Estimates for ideal, clean interfaces

Cmcm TiSi2(010) on a Fm-3m TbAs(100) substrate / ML-estimated r²SCAN+rVV10 / work per unit area to separate the interface into two free surfaces 1.8 J/m²
Pm-3m RuAl(100) on I4/mmm La2O2Te(103) / ML-estimated r²SCAN+rVV10 (remark: this method failed a lab check: work of separation) / work per unit area to separate the interface into two free surfaces 2.1 J/m²
I4/mcm Mo5Si3(100) on a P21 HfZrO4(001) [ferroelectric hafnia (100)] substrate / ML-estimated r²SCAN+rVV10 (remark: this method failed a lab check: work of separation) / work per unit area to separate the interface into two free surfaces 1.9 J/m²
Cmce Ga(111) on a P-3m1 TiS2(0001) substrate / ML-estimated r²SCAN+rVV10 (remark: this method failed a lab check: work of separation) / work per unit area to separate the interface into two free surfaces 0.9 J/m²
Pm-3m YbIn(111) on a Fm-3m ZrB12(111) substrate / ML-estimated r²SCAN+rVV10 / work per unit area to separate the interface into two free surfaces 3.6 J/m²
P-4m2 CdZnTe2(112) [zincblende (110)] on a Pnma GeS(001) substrate / ML-estimated r²SCAN+rVV10 / work per unit area to separate the interface into two free surfaces 0.2 J/m²
F-43m CdTe(100) on Fm-3m CaSe(100) / ML-estimated r²SCAN+rVV10 / work per unit area to separate the interface into two free surfaces 0.4 J/m²
Fm-3m NaI(100) on a P4/nmm BiOF(001) substrate / ML-estimated r²SCAN+rVV10 / work per unit area to separate the interface into two free surfaces 0.4 J/m²
Cmc21 K2Se3(110) on a P-3m1 Ag2BaS2(0001) substrate / ML-estimated r²SCAN+rVV10 / work per unit area to separate the interface into two free surfaces 0.4 J/m²
Fd-3m Ti2C(100) on F-43m SiC(100) / ML-estimated r²SCAN+rVV10 (remark: this method failed a lab check: work of separation) / work per unit area to separate the interface into two free surfaces 4.8 J/m²
Pmmn TaNi3(010) on I4/mmm Ca4As2O(101) / ML-estimated r²SCAN+rVV10 (remark: this method failed a lab check: work of separation) / work per unit area to separate the interface into two free surfaces 2.3 J/m²
Fm-3m CoSi2(110) on a R-3c LaAlO3(11-20) substrate / ML-estimated r²SCAN+rVV10 (remark: this method failed a lab check: work of separation) / work per unit area to separate the interface into two free surfaces 1.8 J/m²
Cmcm ScGe(111) on P-3m1 HfS2(0001) / ML-estimated r²SCAN+rVV10 (remark: this method failed a lab check: work of separation) / work per unit area to separate the interface into two free surfaces 0.6 J/m²
Pt(001)/Mo-terminated CuAl2-type Mo2B(001) / ML-estimated r²SCAN+rVV10 (remark: this method has passed no lab check, and failed one on pairs that react) / reversible work per unit area to separate the interface into two free surfaces 6.2 J/m²
C2/m TaSb2(001) on a Pm-3m PrB6(111) substrate / ML-estimated r²SCAN+rVV10 / work per unit area to separate the interface into two free surfaces 2.3 J/m²
P21/c MoO2(10-1) on I4/mcm TiSb2(110) / ML-estimated r²SCAN+rVV10 / work per unit area to separate the interface into two free surfaces 2.3 J/m²
Pnma ZrPtGe(001) on a Fm-3m PaAs(100) substrate / ML-estimated r²SCAN+rVV10 / work per unit area to separate the interface into two free surfaces 2.6 J/m²
I4/mcm CuAl2(101) on a Fm-3m TiC(100) substrate / ML-estimated r²SCAN+rVV10 / work per unit area to separate the interface into two free surfaces 2.4 J/m²
P-3m1 SrZn2As2(0001) on a P42/nmc HfO2(100) substrate / ML-estimated r²SCAN+rVV10 / work per unit area to separate the interface into two free surfaces 1.2 J/m²
Pnma Co2Si(101) on an I4/mcm Zr2Si(211) substrate / ML-estimated r²SCAN+rVV10 / work per unit area to separate the interface into two free surfaces 4.5 J/m²
Ti(0001)/rock salt-type NaCl(001) / ML-estimated r²SCAN+rVV10 (remark: this method failed a lab check: a work of adhesion's change between two substrates) / reversible work per unit area to separate the interface into two free surfaces 0.6 J/m²
P4/mmm BaNb4O6(001) on a Cmcm InBr(010) substrate / ML-estimated r²SCAN+rVV10 (remark: this method failed a lab check: work of separation) / work per unit area to separate the interface into two free surfaces 0.6 J/m²
Pm-3m LaMg(100) on a Pnma GdScO3(100) substrate / ML-estimated r²SCAN+rVV10 (remark: this method failed a lab check: work of separation) / work per unit area to separate the interface into two free surfaces 1.5 J/m²
Im-3m Na(100) on a Fm-3m LiH(100) substrate / ML-estimated r²SCAN+rVV10 (remark: this method failed a lab check: work of separation) / work per unit area to separate the interface into two free surfaces 0.2 J/m²
P4/mmm TiAl(110) on an I41/amd Sn(100) substrate / ML-estimated r²SCAN+rVV10 / work per unit area to separate the interface into two free surfaces 2.2 J/m²
Pm-3m HoTl(100) on a Pnma BaI2(001) substrate / ML-estimated r²SCAN+rVV10 (remark: this method failed a lab check: work of separation) / work per unit area to separate the interface into two free surfaces 0.8 J/m²
P42/mnm MgH2(100) on an Immm K2PtS2(011) substrate / ML-estimated r²SCAN+rVV10 / work per unit area to separate the interface into two free surfaces 0.3 J/m²
Fm-3m Co2MnGe(110) on a Cmcm Sr2Ta2O7(010) substrate / ML-estimated r²SCAN+rVV10 (remark: this method failed a lab check: work of separation) / work per unit area to separate the interface into two free surfaces 1.1 J/m²
Cmc21 Bi2SiO5(110) on a Pnma BaCu2Se2(100) substrate / ML-estimated r²SCAN+rVV10 / work per unit area to separate the interface into two free surfaces 1 J/m²
Pm-3m TmTl(110) on a Cmc21 Gd3GaO6(110) substrate / ML-estimated r²SCAN+rVV10 (remark: this method failed a lab check: work of separation) / work per unit area to separate the interface into two free surfaces 1.7 J/m²
I4/mcm Zr2Si(101) on a P-3m1 PtSe2(0001) substrate / ML-estimated r²SCAN+rVV10 / work per unit area to separate the interface into two free surfaces 1.9 J/m²
P-6m2 MoP(10-10) on a Pm-3m ThRh3(100) substrate / ML-estimated r²SCAN+rVV10 / work per unit area to separate the interface into two free surfaces 4.7 J/m²